Properties predicted by machine learning.

Within ML-HSE, the (110) surface of CuP4S3Br (space group Cmce) (from the bulk band edges) is found to have an ionization energy of 6.2 eV.
Within ML-r2SCAN+U, an orthorhombic Ca3FeGe2O8(011) slab (space group Pmc2_1) (from the bulk band edges) is found to have an ionization energy of 3.9 eV.
a hexagonal BNd3O9W(10-10) slab (space group P6_3) (from the bulk band edges) was studied in ML-r²SCAN (remark: 4f levels left out), where its ionization energy equals 7.2 eV.
Within ML-r2SCAN+rVV10, the (112) surface of GaAlSeS2 (space group Cc) (from the bulk band edges) is found to have an ionization energy of 6.4 eV.
Within ML-HSE, a trigonal Cd4H2O5(01-13) slab (space group P-3m1) (from the bulk band edges) is found to have an ionization energy of 6.0 eV.
an orthorhombic HgSi2(100) slab (space group Pna2_1) (from the bulk band edges) was studied in ML-HSE, where its ionization energy equals 5.1 eV.
an orthorhombic Cl4InNa2(011) slab (space group Pbam) (from the bulk band edges) was studied in ML-HSE, where its ionization energy equals 6.0 eV.
a cubic Fr2I6Pa(331) slab (space group Fm-3m) (from the bulk band edges) was studied in ML-HSE, where its ionization energy equals 5.8 eV.
a trigonal Cl6LiRuTl(2-1-12) slab (space group P312) (from the bulk band edges) was studied in ML-r2SCAN+rVV10, where its ionization energy equals 6.2 eV.
Within ML-r2SCAN+rVV10, the (001) surface of C11H13N3O9Zn (space group P-1) (from the bulk band edges) is found to have an ionization energy of 6.2 eV.
The (10-14) surface of Sr3Y(BO3)3 (space group R-3) (from the bulk band edges) was studied in ML-HSE, where its ionization energy equals 6.6 eV.
Within ML-r²SCAN, a monoclinic silver(I) metaphosphate(001) slab (space group P2_1/c) (from the bulk band edges) is found to have an ionization energy of 7.1 eV.